* Y3AgIn5 (P-62m): ML-r2SCAN bare intraband plasma frequency ħω_p 3.11 eV
* MnHfGe (P6̄2m, hexagonal): ML-r2SCAN bare intraband plasma frequency ħω_p 2.25 eV
* AuPd₂Ga₂AlY₃ (P6̄2m, hexagonal): ML-r2SCAN bare intraband plasma frequency ħω_p 3.76 eV
* Nb₂RuS₆ (C2/m, monoclinic): ML-r2SCAN+rVV10 bare intraband plasma frequency ħω_p 1.90 eV
* Pd₈Fe₂La (C2/m, monoclinic): ML-r2SCAN bare intraband plasma frequency ħω_p 3.25 eV
* CaGa4Ni4Sn4 (Cmcm): ML-r2SCAN bare intraband plasma frequency ħω_p 3.76 eV
* Mg3Cr2Re (Cmcm): ML-r2SCAN bare intraband plasma frequency ħω_p 2.46 eV
* Y₂NiAgTe₂Rh₄ (P4̄3m, cubic): ML-r2SCAN bare intraband plasma frequency ħω_p 2.74 eV
* Ti3Nb13 (Amm2): ML-r2SCAN bare intraband plasma frequency ħω_p 6.13 eV
* MgZr₁₂Al₃Si₉Ni₂₅ (Im3̄m, cubic): ML-r2SCAN bare intraband plasma frequency ħω_p 1.98 eV
* Cu₂Rh (P3̄m1, trigonal): ML-r2SCAN bare intraband plasma frequency ħω_p 6.44 eV
* AlPd₃Ti₃Si₂ (P6̄2m, hexagonal): ML-r2SCAN bare intraband plasma frequency ħω_p 2.16 eV